Estimated by a model fitted to DFT

We ran surrogate r²SCAN+rVV10 on a film of ScAl3(100) [Pm-3m] on MoSi2(110) [I4/mmm] and found that its work of separation per unit area is 2.9 J m-2.
We ran surrogate r²SCAN+rVV10 on Ni(111)/NiGe(011) (remark: this method has passed no lab check, and failed one on pairs that react) and found that its interface separation energy is 3.1 J m-2.
When C2/m TaTe2(20-1) on Cmcm ZrSi(010) is calculated with surrogate r²SCAN+rVV10, the work of separation per unit area is 0.6 J m-2.
We ran surrogate r²SCAN+rVV10 on a film of MoB(001) [I41/amd] on Hf2Si(001) [I4/mcm] and found that its work of separation per unit area is 4.6 J m-2.
We ran surrogate r²SCAN+rVV10 on Pm-3m YbHg(100) on Fd-3m Ge(111) (remark: this method failed a lab check: work of separation) and found that its work of separation per unit area is 2.7 J m-2.
We ran surrogate r²SCAN+rVV10 on a film of Ir(100) [Fm-3m] on TlInS2(0001) [P63/mmc] (remark: this method failed a lab check: work of separation) and found that its work of separation per unit area is 1.3 J m-2.
We ran surrogate r²SCAN+rVV10 on a film of CaF2(111) [Fm-3m] on CaIr2P2(0001) [P3221] and found that its work of separation per unit area is 0.6 J m-2.
We ran surrogate r²SCAN+rVV10 on a film of ZrSi2(021) [Cmcm] on Zr5Si3(10-10) [P63/mcm] and found that its work of separation per unit area is 3.3 J m-2.